Learned estimates of DFT results for materials that may not exist:

PdHg(110)/tetragonal PbTiO₃(100) was studied in ML-r²SCAN+rVV10 with HSE06 band edges (remark: this method failed a lab check), where its n-type barrier height equals 0.72 eV.
Within ML-r2SCAN meta-GGA, a dilute Mn solute in Sb (P63/mmc) is found to have a heat of solution with respect to the pure elemental solute of 0.55 eV.
Within ML-HSE06 + spin-orbit coupling, the interface of In₀.₁₂₅Al₀.₂₅Ga₀.₆₂₅Sb with In₀.₀₆₂₅Al₀.₆₈₇₅Ga₀.₂₅Sb grown on InP(001) (remark: this method failed a lab check) is found to have a conduction band offset (second layer relative to the first layer) of -0.04 eV.
A (111)-oriented surface of Pd2 Se2 Te1 (C2) was studied in ML-r²SCAN+rVV10, where its γ_surf equals 0.59 J m⁻².
Cs3 Mg4 Na3 Se6 Te1 (C2) was studied in ML-r2SCAN meta-GGA, where its isotope-pure κ_ph at T = 300 K, averaged over directions (BTE, r2SCAN) equals 0.72 W/m-K.
Within ML-r2SCAN meta-GGA, Mn3 O9 Rb2 Sn1 (P6₃/m) is found to have an isotope-pure κ_ph at T = 300 K, averaged over directions (BTE, r2SCAN) of 9.8 W/m-K.
Within ML-r2SCAN meta-GGA, Cu3 Ni1 Y3 (C2/m) is found to have a formation energy of -0.25 eV per atom.
a-Al₃₇.₂Bi₂.₈O₆₀ was studied in ML-r2SCAN meta-GGA (remark: a learned potential made the glass), where its static relative permittivity ε_r equals 9.6.
Hf1 Mg4 Pt1 Zn3 (I4/mmm) was studied in ML-r²SCAN, quasi-harmonic to first order, where its r²SCAN orientation-averaged coefficient of linear thermal expansion at 300 K equals 15.9 ×10⁻⁶ K⁻¹.
Within ML-r2SCAN meta-GGA, crystalline ReRu on amorphous Al2O3 (remark: a learned potential made the glass; this method failed a lab check) is found to have an effective work function of 4.72 eV.
Within ML-r²SCAN+rVV10, a-Ti₁₈.₅La₁₇.₈O₆₃.₇ (remark: a learned potential made the glass) is found to have a modulus of elasticity in tension of 96 GPa.
In1 Ir1 Ru1 Zr1 (F-43m) was studied in ML-r2SCAN meta-GGA, where its compression modulus equals 205 GPa.
Within ML-r²SCAN+rVV10, Na2Ag3P5Ru5O25 (P-3m1) is found to have a m_h of 5.0 m₀.
Within ML-r²SCAN with HSE06 band edges, Al on Fe's site in MnFeO3 (I4/mcm) (in the growth that favours it most) (remark: further charges may be stable) is found to have a formation energy (E_F = E_g/2) of 0.54 eV.
Within ML-r²SCAN+rVV10, a (10-1)-oriented surface of Ag3 P1 S7 Zn3 (P2₁) is found to have a valence band maximum below the vacuum level of 5.79 eV.
Within ML-HSE06 hybrid DFT, Sb on Ge's site in Rb2MgGeTe4 (I-42m) (remark: further charges may be stable) is found to have a (0/+) defect level above the top of the valence band of 0.96 eV.